These calculated values have been blurred a little, so none is exact

{"formula": "wurtzite AlN", "sg": "P63mc", "case": "single Sc atom replacing Al with the Ga_Al substitutional defect as its nearest neighbour", "xc": "approximate HSE06", "binding energy (positive if they attract) (Fermi level at mid-gap) [eV]": -0.25}
{"formula": "zinc-blende GaAs", "case": "B on Ga's site next to C on As's site", "xc": "approximate HSE06", "binding energy evaluated at mid-gap [eV]": -0.37}
{"formula": "β-Ga2O3", "case": "N on O's site next to S on O's site", "xc": "approximate HSE06", "location of ε(+1/-1) above the valence band edge [eV]": 2.42}
{"formula": "HfO2", "sg": "P21/c", "case": "S on interstitial sites in the -2 charge state, monoclinic", "xc": "approximate r2SCAN", "remark": "r2SCAN's barrier changed by +0.62 eV from the smaller supercell to the larger, so it may not be converged in the cell's size; The r2SCAN search in 240 sites also met a path whose top is at only about 1.2 eV", "migration barrier (within the (1 0 0) plane) [eV]": 1.22}
{"formula": "theta-Al2O3", "case": "substitutional Hf on the Al site next to Si at a site normally held by Al", "xc": "approximate HSE06", "+2/0 transition level relative to the CBM (downward) [eV]": 1.55}
{"formula": "Si-I", "case": "C_i defect immediately neighbouring a single As atom replacing Si", "xc": "approximate HSE06", "remark": "at or just beyond a band edge in HSE06", "location of ε(+2/+1) above the valence band edge [eV]": 0.02}
{"formula": "bulk 2H-MoS2", "case": "Ge_i with charge 0", "xc": "approximate r2SCAN", "remark": "r2SCAN's barrier changed by -0.16 eV from the smaller supercell to the larger, so it may not be converged in the cell's size", "hopping barrier for long-range diffusion (within the (0 0 1) plane) [eV]": 0.72}
{"formula": "rhombohedral LaAlO3", "sg": "R-3c", "case": "nearest-neighbor pair of a V_Al vacancy and a Si_Al substitution", "xc": "approximate HSE06", "remark": "the host may rearrange around Si_Al–v_Al(+2); the host may rearrange around v_Al(+1)", "pair binding energy (Si_Al(+1) + v_Al(+1) → Si_Al–v_Al(+2)) [eV]": 0.15}